Surrogate-model predictions

1. I4/mmm TiAl3(101)/C2/m GaTe(20-1) interface: ML-predicted r2SCAN+rVV10 (remark: this method failed a lab check: work of separation) work of separation per unit area 0.76 J/m²
2. P-3m1 BaMg2Sb2(0001)/P-3m1 CaZn2As2(10-11) interface: ML-predicted r2SCAN+rVV10 work of separation per unit area 0.79 J/m²
3. Hf(0001) coating on B-type pentoxide-type Ta2O5(110): ML-predicted r2SCAN+rVV10 (remark: this method failed a lab check: a work of adhesion's change between two substrates) interface separation energy 2.52 J/m²
4. P6_3/mmc Hf(10-11)/Cmc2_1 K2S3(110) interface: ML-predicted r2SCAN+rVV10 (remark: this method failed a lab check: work of separation) work of separation per unit area 2.77 J/m²
5. P6/mmm HfB2(0001) on Pa-3 PdSb2(111): ML-predicted r2SCAN+rVV10 work of separation per unit area 3.69 J/m²
6. P6/mmm ScB2(11-20) on R3m KBrO3(11-20): ML-predicted r2SCAN+rVV10 (remark: this method failed a lab check: work of separation) work of separation per unit area 3.7 J/m²
7. F-43m GaN(100) on P42/mnm MgTa2O6(100): ML-predicted r2SCAN+rVV10 work of separation per unit area 3.26 J/m²
8. Fm-3m HfN(100)/I4/mcm TiSb2(110) interface: ML-predicted r2SCAN+rVV10 work of separation per unit area 1.63 J/m²
9. Fm-3m Th(110)/Pnnm RuP2(101) interface: ML-predicted r2SCAN+rVV10 (remark: this method failed a lab check: work of separation) work of separation per unit area 3.39 J/m²
10. Fm-3m Co(110)/Fd-3m ZnGa2O4(110) interface: ML-predicted r2SCAN+rVV10 (remark: this method failed a lab check: work of separation) work of separation per unit area 1.7 J/m²
11. P-6m2 MoP(10-11)/P6_222 TaGe2(10-11) interface: ML-predicted r2SCAN+rVV10 work of separation per unit area 2.89 J/m²
12. Pt(111) coating on Ti-terminated 211 MAX-type Ti2AlN(0001): ML-predicted r2SCAN+rVV10 (remark: this method has passed no lab check, and failed one on pairs that react) interface separation energy 6.56 J/m²
13. Cmcm ZrSi(001)/Ibam SiS2(100) interface: ML-predicted r2SCAN+rVV10 (remark: this method failed a lab check: work of separation) work of separation per unit area 0.94 J/m²
14. Pm-3m TmAu(100)/Pm-3m TmMg(100) interface: ML-predicted r2SCAN+rVV10 work of separation per unit area 2.9 J/m²
15. Pnma Cr3C2(101)/Pm-3m KZnF3(110) interface: ML-predicted r2SCAN+rVV10 (remark: this method failed a lab check: work of separation) work of separation per unit area 0.9 J/m²
16. Fm-3m LaTe(100) on P6/mmm MgB2(0001): ML-predicted r2SCAN+rVV10 work of separation per unit area 2.66 J/m²
17. Fm-3m Ir(111) on Fd-3m Bi2Ir2O7(111): ML-predicted r2SCAN+rVV10 work of separation per unit area 2.93 J/m²
18. Pm-3m ScPd3(111)/Pnma LaGaO3(110) interface: ML-predicted r2SCAN+rVV10 (remark: this method failed a lab check: work of separation) work of separation per unit area 1.71 J/m²
19. Pnma YCuS2(100)/Ibam SiSe2(010) interface: ML-predicted r2SCAN+rVV10 work of separation per unit area 0.32 J/m²
20. I4_1md NbAs(001)/R-3m KHoS2(0001) interface: ML-predicted r2SCAN+rVV10 (remark: this method failed a lab check: work of separation) work of separation per unit area 0.33 J/m²
21. Pm-3m ScAl3(110)/Fd-3m LaPt2(110) interface: ML-predicted r2SCAN+rVV10 work of separation per unit area 3.7 J/m²
22. Pm-3m Ca3PN(110)/P3_221 SiO2(01-11) interface: ML-predicted r2SCAN+rVV10 work of separation per unit area 1.91 J/m²
23. P6/mmm NdGa2(0001)/P6_3/m Si3N4(0001) interface: ML-predicted r2SCAN+rVV10 (remark: this method failed a lab check: work of separation) work of separation per unit area 3.19 J/m²
24. P-6m2 WC(11-20)/R-3m Sr3V2O8(01-12) interface: ML-predicted r2SCAN+rVV10 (remark: this method failed a lab check: work of separation) work of separation per unit area 1.26 J/m²